Estimated by a model fitted to DFT

crystal  symmetry  system  method  remark  result
monoclinic HfO₂  -  Sr substituting for Hf next to Ba substituting for Hf  ML-estimated DFT-HSE06  shallow levels aren't counted  transition level above valence band (0/-2) 1.55 eV
ordered Hf₀.₅Zr₀.₅O₂  Pc, No. 7  Mn substituting for Hf next to Al substituting for Hf, long-range-ordered alloy  ML-estimated DFT-HSE06  shallow levels aren't counted  transition level above valence band (-1/-2) 2.1 eV